Surrogate-model predictions

* α-Al2O3, single F interstitial next to the O interstitial: ML-estimated HSE06 neutral binding energy 0.76 eV
* 3C-SiC in F-43m, Te atom occupying a C site next to a C vacancy: surrogate HSE06 binding energy of the complex formed via Te_C(+2) + v_C(0) + e⁻ → Te_C–v_C(+1) 2.11 eV
* monoclinic Ga2O3, Ag occupying one Ga site as a nearest neighbour of the V_O defect: ML-predicted HSE06 binding energy (positive if they attract) (Fermi level at the conduction band's bottom) 1.08 eV
* wurtzite GaN in P63mc, complex of an extra, interstitial Li atom and an extra, interstitial N atom: ML-HSE06 binding energy for Li_i(+1) + N_i(-1) → Li_i–N_i(0) 1.4 eV
* m-HfO2, nearest-neighbor pair of Te on the O site and a Si atom occupying a Hf site: ML-estimated HSE06 binding energy, neutral complex from neutral partners 2.26 eV
* diamond cubic Si in Fd-3m, complex of an extra, interstitial C atom and an extra, interstitial Cu atom: ML-HSE06 binding energy with pair and constituents neutral 1.4 eV
* cubic BN, Ta occupying one B site directly beside substitutional Ga on the B site: ML-HSE06 binding energy (positive if they attract) (Ga_B(0) + Ta_B(-1) → Ga_B–Ta_B(-1)) 0.77 eV
* α-quartz SiO2, Fe occupying one Si site adjacent to a single Ca atom replacing Si: ML-estimated HSE06 stabilization energy of the pair in Ca_Si(0) + Fe_Si(-1) → Ca_Si–Fe_Si(-1) 1.32 eV
* monoclinic ZrO2, 1NN complex of a single Zr interstitial with the Nb-on-Zr substitution: ML-estimated HSE06 binding energy (positive if they attract) (Fermi level at the host's own trapped hole's level) -0.38 eV